| Formula | Method | Remark | Rigid work of separation [J/m^2] |
|---|---|---|---|
| a-HfSiO4/AgHf interface | ML-DFT-r2SCAN | a learned potential made the glass | 1.21 |
| a-ZrO2/crystalline V3ZrC4 interface, with 2 O/nm² at the interface | ML-DFT-r2SCAN | a learned potential made the glass | 3.71 |
| largely disordered ScSb on amorphous HfO2 with 7 O/nm² between them | ML-DFT-r2SCAN | a learned potential made the glass | 3.59 |
| a-HfO2/crystalline IrMo interface | ML-DFT-r2SCAN | a learned potential made the glass | 2.79 |
| a-Al2O3/Mn interface | ML-DFT-r2SCAN | a learned potential made the glass | 2.24 |
| a-HfO2/BeZn interface | ML-DFT-r2SCAN | a learned potential made the glass | 2.49 |
| a-Al2O3/TaSi interface | ML-DFT-r2SCAN | a learned potential made the glass | 1.37 |
| a-SiO2/PbPd interface | ML-DFT-r2SCAN | a learned potential made the glass | 0.04 |
| a-SiO2/crystalline Nb3MoN4 interface | ML-DFT-r2SCAN | a learned potential made the glass | 0.92 |
| a-HfO2/IrSc interface | ML-DFT-r2SCAN | a learned potential made the glass | 3.66 |
| CdIr on amorphous Al2O3 | ML-DFT-r2SCAN | a learned potential made the glass | 0.78 |
| a-Al2O3/crystalline Mo3HfN4 interface | ML-DFT-r2SCAN | a learned potential made the glass | 1.67 |